Machine-learning estimates, not calculations

ZrGe(110) deposited on HfSiO4(101)
functional: ML-r²SCAN+rVV10
remark: this method failed a lab check: work of separation
work of separation: 1.38 J/m²

P-4m2 AlGaAs2(100) [zincblende (110)] on Cmcm AgCuS(010)
functional: ML-r²SCAN+rVV10
work of separation: 1.17 J/m²

ScSi(111) deposited on Mg3NF3(100)
functional: ML-r²SCAN+rVV10
remark: this method failed a lab check: work of separation
work of separation: 0.94 J/m²

Pm-3m HoMg(100) on Pnma MoO3(100)
functional: ML-r²SCAN+rVV10
remark: this method failed a lab check: work of separation
work of separation: 5.57 J/m²

Co2MnAl(111) deposited on RuAl(110)
functional: ML-r²SCAN+rVV10
work of separation: 4.32 J/m²

P63/mmc Ti2AlN(10-10) on P63/mmc V2AlC(10-10)
functional: ML-r²SCAN+rVV10
work of separation: 4.7 J/m²

Pm-3m NiAl(110) on Immm RbO(001)
functional: ML-r²SCAN+rVV10
remark: this method failed a lab check: work of separation
work of separation: 0.46 J/m²

La(001) on LiCl(001) (rock salt structure)
functional: ML-r²SCAN+rVV10
remark: this method failed a lab check: a work of adhesion's change between two substrates
work of separation: 0.34 J/m²

Pd3Sn(100) deposited on CaAg(001)
functional: ML-r²SCAN+rVV10
work of separation: 2.94 J/m²

WSe2(0001) deposited on AgScO2(0001)
functional: ML-r²SCAN+rVV10
work of separation: 0.9 J/m²

TiTc(110) deposited on Ta2Se(001)
functional: ML-r²SCAN+rVV10
work of separation: 1.69 J/m²

ZnAs2(100) deposited on MgIn2S4(100)
functional: ML-r²SCAN+rVV10
work of separation: 0.9 J/m²

TiAl3(001) deposited on CuPN2(101)
functional: ML-r²SCAN+rVV10
remark: this method failed a lab check: work of separation
work of separation: 3.41 J/m²

β-W(110) deposited on In2O3(110)
functional: ML-r²SCAN+rVV10
remark: this method failed a lab check: work of separation
work of separation: 3.37 J/m²

Re(10-11) deposited on HfIr3(110)
functional: ML-r²SCAN+rVV10
work of separation: 6.08 J/m²

InP(111)A deposited on cubic CuI(111)B
functional: ML-r²SCAN+rVV10
work of separation: 1.03 J/m²

Ni3Sn4(100) deposited on Pt3Si(110)
functional: ML-r²SCAN+rVV10
work of separation: 3.1 J/m²

SrNbO3(101) deposited on BaSrTi2O6(110) [perovskite (100)]
functional: ML-r²SCAN+rVV10
remark: this method failed a lab check: work of separation
work of separation: 3.31 J/m²

P6/mmm YGa2(0001) on P4/mmm BaNb4O6(001)
functional: ML-r²SCAN+rVV10
work of separation: 2.13 J/m²

R-3m RbTbSe2(11-20) on P-3m1 Li2CeN2(0001)
functional: ML-r²SCAN+rVV10
work of separation: 0.66 J/m²

Pm-3m LaZn(100) on I4/mmm VNi3(112)
functional: ML-r²SCAN+rVV10
work of separation: 3.39 J/m²

P-3m1 MgAl2C2(0001) on F-43m BP(111)B
functional: ML-r²SCAN+rVV10
work of separation: 2.13 J/m²

P63/mmc Ru(10-11) on I4/mmm Ba4As2O(101)
functional: ML-r²SCAN+rVV10
remark: this method failed a lab check: work of separation
work of separation: 1.92 J/m²

Mg(0001) deposited on Sr3V2O8(0001)
functional: ML-r²SCAN+rVV10
remark: this method failed a lab check: work of separation
work of separation: 0.49 J/m²